Surrogate-model predictions

| crystal | space group | system | theory | remark | result |
|---|---|---|---|---|---|
| C-type scandium sesquioxide | - | Cu interstitial neighboring a N-for-O substitution | ML-estimated HSE06 | - | binding energy (N_O⁻ + Cuᵢ²⁺ → (N_O-Cuᵢ)⁺, positive = bound) 1.29 eV |
| hexagonal La2O3 | P-3m1 | interstitial N next to interstitial N | estimated HSE06 | shallow levels aren't counted | transition level ε(2+/0) measured from the VBM 2.6 eV |
| C | Fd-3m | Si on C's site next to interstitial N | estimated HSE06 | shallow levels aren't counted | transition level ε(+/0) measured from the VBM 1.77 eV |
| alpha-aluminum(III) oxide | - | Co interstitial neighboring a Fe-for-Al substitution | estimated HSE06 | shallow levels aren't counted | transition level ε(3+/2+) measured from the VBM 0.63 eV |
| rutile germanium(IV) oxide | No. 136 | vacancy on the O sublattice neighboring a S-for-O substitution | estimated HSE06 | - | binding energy (S_O²⁺ + V_O²⁺ → (S_O-V_O)⁴⁺, positive = bound) -0.18 eV |
| wurtzite ZnO | P63mc | S on O's site next to interstitial Ni | ML-HSE06 | - | binding energy (S_O⁰ + Niᵢ⁰ → (S_O-Niᵢ)⁰, positive = bound) 0.15 eV |
| rock salt tantalum(IV) carbide | - | diffusion of Ta-site As via Ta vacancies | estimated r2SCAN | - | migration barrier 4.5 eV |
| zinc-blende GaAs | F-43m | La on Ga's site next to O on As's site | surrogate HSE06 | - | binding energy (EF at the VBM, positive = bound) 1.07 eV |
| baddeleyite-type hafnium(IV) oxide | - | Zr-for-Hf substitution neighboring a Fe-for-Hf substitution | ML-predicted HSE06 | shallow levels aren't counted | transition level ε(+/0) measured from the VBM 0.73 eV |
| h-boron nitride | - | Fe interstitial neighboring an Y-for-B substitution | ML-estimated HSE06 | shallow levels aren't counted | transition level ε(+/0) measured from the VBM 3.3 eV |
| alpha-gallium mononitride | - | O-for-N substitution neighboring a Ba-for-Ga substitution | estimated HSE06 | - | binding energy (neutral defects, positive = bound) 3.58 eV |
| beta-trisilicon tetranitride | - | Y-for-Si substitution neighboring a Ta-for-Si substitution | ML-predicted HSE06 | - | binding energy (EF at midgap, positive = bound) 0.76 eV |